At the ML-DFT (r2SCAN) level, CaY<sub>5</sub>Se<sub>6</sub> (Im-3m, cubic) shows a λ<sub>dip</sub> (reflectance) of 425 nm.
At the ML-DFT (r2SCAN) level, Sc4Ni2RhGa (R-3m) shows a λ<sub>dip</sub> (reflectance) of 511 nm.
According to ML-DFT (r2SCAN), Mg<sub>2</sub>AuZn<sub>3</sub> (Fmmm, orthorhombic) has a λ<sub>dip</sub> (reflectance) of 577 nm.
According to ML-DFT (r2SCAN), NiPo (P63/mmc) has a λ<sub>dip</sub> (reflectance) of 438 nm.
At the ML-r²SCAN+rVV10 level, Ca4YbCu2PtSe3 (F222) shows a λ<sub>dip</sub> (reflectance) of 547 nm.
At the ML-DFT (r2SCAN) level, Y<sub>2</sub>In<sub>2</sub>O<sub>7</sub> (Fd-3m, cubic) shows a λ<sub>dip</sub> (reflectance) of 577 nm.
At the ML-DFT (r2SCAN) level, Cu<sub>9</sub>As<sub>16</sub>Se<sub>21</sub>S<sub>6</sub> (Pmma, orthorhombic) shows a λ<sub>dip</sub> (reflectance) of 512 nm.
According to ML-DFT (r2SCAN), Na<sub>2</sub>BaMg<sub>2</sub>Ge<sub>2</sub> (R-3m, rhombohedral) has a λ<sub>dip</sub> (reflectance) of 490 nm.